Estimates for ideal, clean interfaces

estimated r²SCAN+rVV10 predicts that ZnAl2O4(100) (Fd-3m) with a CoS2(100) (Pa-3) overlayer (remark: this method failed a lab check: work of separation) has a work of separation of 1.52 J/m². estimated r²SCAN+rVV10 predicts that Fm-3m BaS(100) on Pnma BeAl2O4(010) has a work of separation of 1.32 J/m². estimated r²SCAN+rVV10 predicts that Fe4N(111) (Pm-3m) with a MoP(10-10) (P-6m2) overlayer has a work of separation of 4.46 J/m². estimated r²SCAN+rVV10 gives SiC(111)A (F-43m) with an Ir(111) (Fm-3m) overlayer (remark: this method failed a lab check: work of separation) a work of separation of 5.07 J/m². estimated r²SCAN+rVV10 gives W(100) (Pm-3n) with an YSe(100) (Fm-3m) overlayer a work of separation of 2.19 J/m². estimated r²SCAN+rVV10 gives LaGaO3(001) (Pnma) with a TiIr3(110) (Pm-3m) overlayer (remark: this method failed a lab check: work of separation) a work of separation of 2.56 J/m². estimated r²SCAN+rVV10 predicts that Fm-3m Ni(111) on Pmc21 AlGaN2(010) [wurtzite (10-10)] (remark: this method failed a lab check: work of separation) has a work of separation of 2.45 J/m². estimated r²SCAN+rVV10 predicts that TiSe(10-10) (P63/mmc) with a SrHg(110) (Pm-3m) overlayer has a work of separation of 1.02 J/m². estimated r²SCAN+rVV10 predicts that Pm-3m LiTl(100) on Fm-3m Xe(100) (remark: this method failed a lab check: work of separation) has a work of separation of 0.18 J/m². estimated r²SCAN+rVV10 predicts that V3Si(100) (Pm-3n) with a ScSe(100) (Fm-3m) overlayer has a work of separation of 1.87 J/m². estimated r²SCAN+rVV10 gives Hf(0001) (P63/mmc) with a Co2B(110) (I4/mcm) overlayer a work of separation of 5.08 J/m². estimated r²SCAN+rVV10 gives C2/m Pt3Si(11-1) on P63/mmc Cr2AlC(0001) a work of separation of 4.97 J/m². estimated r²SCAN+rVV10 gives RbHoSe2(0001) (R-3m) with a Li2O(111) (Fm-3m) overlayer a work of separation of 0.19 J/m². estimated r²SCAN+rVV10 gives GeS(100) (Pnma) with a Cu(100) (Fm-3m) overlayer (remark: this method failed a lab check: work of separation) a work of separation of 1.3 J/m². estimated r²SCAN+rVV10 predicts that P63/mmc Ti2AlN(10-10) on Pm-3m TmAu(110) has a work of separation of 1.87 J/m². estimated r²SCAN+rVV10 predicts that P4/mmm TaRu(101) on R-3m Bi2Te2Se(0001) (remark: this method failed a lab check: work of separation) has a work of separation of 1.51 J/m².